Learned estimates of DFT results (not simulated directly):

According to ML-r2SCAN, SmRu₄Rh (#216) has an abs. cross section per particle volume (small sphere in water, 400–700 nm) of 9.4 μm²/μm³.
According to ML-r2SCAN+rVV10, La₆P₂Se₃S (#12) has an abs. cross section per particle volume (small sphere in water, 400–700 nm) of 10.4 μm²/μm³.
According to ML-r2SCAN, Y₂Ir₂Ge (#15) has an abs. cross section per particle volume (small sphere in water, 400–700 nm) of 13.7 μm²/μm³.
At the ML-r2SCAN level, ZrVGe2 (Pnnm) shows an abs. cross section per particle volume (small sphere in water, 400–700 nm) of 12.2 μm²/μm³.
At the ML-r2SCAN+rVV10 level, As₁₀Bi₃ (#166) shows an abs. cross section per particle volume (small sphere in water, 400–700 nm) of 8.63 μm²/μm³.
At the ML-r2SCAN level, Ca₃MnCo₄Cu (#48) shows an abs. cross section per particle volume (small sphere in water, 400–700 nm) of 19.0 μm²/μm³.
At the ML-r2SCAN level, Cu₇AlSi₂ (#139) shows an abs. cross section per particle volume (small sphere in water, 400–700 nm) of 27.2 μm²/μm³.
At the ML-r2SCAN level, CaCu₃Sn (#129) shows an abs. cross section per particle volume (small sphere in water, 400–700 nm) of 27.0 μm²/μm³.
At the ML-r2SCAN level, Ho₃HfZn₈Fe₈ (#164) shows an abs. cross section per particle volume (small sphere in water, 400–700 nm) of 16.9 μm²/μm³.
According to ML-r2SCAN+rVV10, La4CaSbTe2 (P2/m) has an abs. cross section per particle volume (small sphere in water, 400–700 nm) of 15.4 μm²/μm³.
According to ML-r2SCAN, NiTi6 (Cmcm) has an abs. cross section per particle volume (small sphere in water, 400–700 nm) of 12.6 μm²/μm³.
At the ML-r2SCAN level, Ca₅In₃Si₇Pd₁₈ (#123) shows an abs. cross section per particle volume (small sphere in water, 400–700 nm) of 23.8 μm²/μm³.
According to ML-r2SCAN, Sr2Pd3Ga2 (C2/m) has an abs. cross section per particle volume (small sphere in water, 400–700 nm) of 26.8 μm²/μm³.
At the ML-r2SCAN level, Y₃Au₂Sc₉ (#71) shows an abs. cross section per particle volume (small sphere in water, 400–700 nm) of 22.1 μm²/μm³.
At the ML-r2SCAN level, CuPdTe₄ (#194) shows an abs. cross section per particle volume (small sphere in water, 400–700 nm) of 15.5 μm²/μm³.
At the ML-r2SCAN level, CaY₂Ge₃ (#123) shows an abs. cross section per particle volume (small sphere in water, 400–700 nm) of 18.6 μm²/μm³.
According to ML-r2SCAN+rVV10, SnRuS₃ (#11) has an abs. cross section per particle volume (small sphere in water, 400–700 nm) of 11.1 μm²/μm³.
According to ML-r2SCAN, YScPt₂ (#123) has an abs. cross section per particle volume (small sphere in water, 400–700 nm) of 30.5 μm²/μm³.
According to ML-r2SCAN, W5Cr3 (Cmmm) has an abs. cross section per particle volume (small sphere in water, 400–700 nm) of 9.3 μm²/μm³.
According to ML-r2SCAN, Hf₄CuSi₃ (#25) has an abs. cross section per particle volume (small sphere in water, 400–700 nm) of 14.6 μm²/μm³.
According to ML-r2SCAN+U, Sr₄MgV₃Se₁₂ (#229) has an abs. cross section per particle volume (small sphere in water, 400–700 nm) of 12.4 μm²/μm³.
At the ML-r2SCAN level, LaCu₂Ni₂Pt₂ (#139) shows an abs. cross section per particle volume (small sphere in water, 400–700 nm) of 15.0 μm²/μm³.
According to ML-r2SCAN, Y₆Tl₅ (#71) has an abs. cross section per particle volume (small sphere in water, 400–700 nm) of 17.2 μm²/μm³.
According to ML-r2SCAN, Nb3Pd2Pt2 (Cmmm) has an abs. cross section per particle volume (small sphere in water, 400–700 nm) of 12.6 μm²/μm³.
At the ML-r2SCAN level, Er₂Ru₃Ga₁₀ (#127) shows an abs. cross section per particle volume (small sphere in water, 400–700 nm) of 9.2 μm²/μm³.
At the ML-r2SCAN level, Hf2Mg6IrRh3Au4 (F-43m) shows an abs. cross section per particle volume (small sphere in water, 400–700 nm) of 18.5 μm²/μm³.
According to ML-r2SCAN, SmYAl₄ (#216) has an abs. cross section per particle volume (small sphere in water, 400–700 nm) of 11.7 μm²/μm³.
At the ML-r2SCAN level, BiYSc2Se4 (P2/m) shows an abs. cross section per particle volume (small sphere in water, 400–700 nm) of 14.7 μm²/μm³.
According to ML-r2SCAN, SrIn₅Al (#123) has an abs. cross section per particle volume (small sphere in water, 400–700 nm) of 12.4 μm²/μm³.
At the ML-r2SCAN level, Hf₇Rh₂In₃ (#150) shows an abs. cross section per particle volume (small sphere in water, 400–700 nm) of 14.5 μm²/μm³.
At the ML-r2SCAN level, Ti2CrCo9 (P4/mmm) shows an abs. cross section per particle volume (small sphere in water, 400–700 nm) of 8.73 μm²/μm³.
At the ML-r2SCAN level, Mg3Zn4Pd3Pt2 (P-3m1) shows an abs. cross section per particle volume (small sphere in water, 400–700 nm) of 28.3 μm²/μm³.